Machine-learning estimates, not calculations

Formula & Space group & Case & Theory & Remark & Result \\
\hline
wurtzite GaN & P6_3mc, hexagonal & gallium–chlorine defect pair (Ga_i–Cl_N) & ML-predicted hybrid DFT (HSE06) & shallow levels aren't counted & transition level below conduction band (+5/+3) 1.85 eV \\
monoclinic ZrO2 & P2_1/c, monoclinic & niobium interstitial migration, monoclinic, q=0 & surrogate hybrid DFT (HSE06) & - & migration barrier 2.51 eV \\
monoclinic ordered Hf0.5Zr0.5O2 & Pc, monoclinic & titanium–rhenium defect pair (Ti_Hf–Re_Zr), modeled as an ordered alloy & estimated hybrid DFT (HSE06) & shallow levels aren't counted & transition level below conduction band (-4/-5) 0.09 eV \\
cubic diamond (C) & - & oxygen–indium defect pair (O_C–In_C) & surrogate hybrid DFT (HSE06) & - & binding energy (positive if they attract) (In_C(0) + O_C(+1) → In_C–O_C(+1)) 5 eV \\
zinc-blende Si0.5Ge0.5 & - & scandium–platinum defect pair (Sc_Si–Pt_Si), modeled as an ordered alloy & estimated hybrid DFT (HSE06) & - & binding energy (positive if they attract) (between neutral defects) 0.51 eV \\
argutite (GeO2) & - & sodium–fluorine defect pair (Na_Ge–F_O) & estimated hybrid DFT (HSE06) & - & binding energy (positive if they attract) (Fermi level at the conduction band's bottom) 2.01 eV \\
cubic Ge & Fd-3m, cubic & germanium-vacancy-assisted migration of germanium-site tin, diamond-cubic, q=0 & ML-predicted DFT (r2SCAN) & - & migration barrier 0.99 eV \\
In2O3 & Ia-3 & Ag migration by the interstitial mechanism, bixbyite, charge +2 & ML-estimated DFT (r2SCAN) & - & migration barrier 0.78 eV \\
beta-Ga2O3 & C2/m & C on O's site next to N on O's site & surrogate hybrid DFT (HSE06) & shallow levels aren't counted & transition level above valence band (+4/+3) 0.95 eV \\
InGaAs2 & P-4m2 & Sr migration by the interstitial mechanism, ordered zinc-blende, charge +2 & estimated DFT (r2SCAN) & - & migration barrier 1.1 eV \\
zinc-blende InP & F-43m, cubic & potassium–tin defect pair (K_i–Sn_In) & ML-hybrid DFT (HSE06) & - & binding energy (positive if they attract) (between neutral defects) -0.28 eV \\
ferroelectric orthorhombic HfO2 & - & nickel–carbon defect pair (Ni_i–C_i) & ML-estimated hybrid DFT (HSE06) & shallow levels aren't counted & transition level above valence band (+6/+5) 1.79 eV \\